ML-hybrid DFT (HSE06) gives KNiO2 (space group R-3m) a predicted band gap of 2.2 eV.